rhombohedral Zn₂As₂S₆ (#148) by ML-r2SCAN+rVV10 => spacing of the two lowest CBs 0.63 eV
Be11ZnBC3N5 (C2/m) by ML-r2SCAN => spacing of the two lowest CBs 0.66 eV
tetragonal MgCl₂ (#122) by ML-r2SCAN+rVV10 => spacing of the two lowest CBs 1.66 eV
monoclinic Ra₁₀Os₅Cl₁₆F₂₄ (#12) by ML-r2SCAN => spacing of the two lowest CBs 0.04 eV
monoclinic C₁₆H₂₀I₂Br₄O₄ (#5) by ML-r2SCAN+rVV10 => spacing of the two lowest CBs 0.22 eV
monoclinic C₅H₈Cl₄O₄ (#9) by ML-r2SCAN+rVV10 => spacing of the two lowest CBs 0.01 eV
orthorhombic Rb₃InBi₂ (#72) by ML-r2SCAN+rVV10 => spacing of the two lowest CBs 1.10 eV
orthorhombic Ca₂SiO₂F₄ (#20) by ML-r2SCAN+rVV10 => spacing of the two lowest CBs 1.13 eV
KC3O3N3H3Cl (R3m) by ML-r2SCAN+rVV10 => spacing of the two lowest CBs 0.07 eV
orthorhombic RbHoSiSe₄ (#19) by ML-r2SCAN+rVV10 => spacing of the two lowest CBs 0.02 eV
orthorhombic Ge₂O₃(WO₄) (#31) by ML-r2SCAN+rVV10 => spacing of the two lowest CBs 0.15 eV
orthorhombic Rb₂NaInP₂ (#43) by ML-r2SCAN+rVV10 => spacing of the two lowest CBs 0.79 eV
monoclinic Ge₆H₈AgN₃O₂ (#4) by ML-r2SCAN+rVV10 => spacing of the two lowest CBs 0.10 eV
triclinic C₈H₁₁Cl₂NPtS (#2) by ML-r2SCAN+rVV10 => spacing of the two lowest CBs 0.11 eV
monoclinic C₁₂H₁₂BiI₃N₂ (#9) by ML-r2SCAN+rVV10 => spacing of the two lowest CBs 0.01 eV
Cs6AuH3F2 (C2/m) by ML-r2SCAN+rVV10 => spacing of the two lowest CBs 0.43 eV